Estimates, from a fitted model

# ML-estimated atomic volume [Å³ per atom]; ML-estimated melting point [kelvin]; ML-estimated thermal conductivity [W/m·K]; ML-estimated bulk modulus K [GPa]; ML-estimated polycrystalline shear modulus [GPa]
Pnma Mn2B2H12C3O7: 8.77 619 1.71 32 17.7
Ba2Fe(OH)6: 10.80 857 1.49 42 20.3
Cu2P8Cl2O3: 19.49 756 2.74 26 16.9
TaSb4I3F40: 15.60 378 0.96 13 8.0
C6NF10: 12.77 221 1.74 6.8 3.50
tetragonal SrMnBiF (P4/nmm): 23.5 1330 2.88 45 24.7
CsTiAs2O7: 15.44 1305 1.91 60 37.8
Sm2Cd4In4Se13: 27.8 1230 0.91 40 17.0
ErCuGe3: 18.21 1117 17.4 90 45.6
orthorhombic K3GeMo2HO13 (Pca2_1): 15.48 746 1.15 27 14.2
Yb2Ni3Ge5: 16.40 1324 15.6 110 45.6
CsInZnTe3: 37.2 1029 0.70 17 10.2
Cs11In3Au15S19: 29.3 991 0.57 19 7.8
Nd2Ti2Se2O5: 16.18 1859 2.47 110 53
TlBiMo2O8: 14.89 1039 1.13 58 25.3
CaMgSbF: 21.8 1483 2.79 51 29.0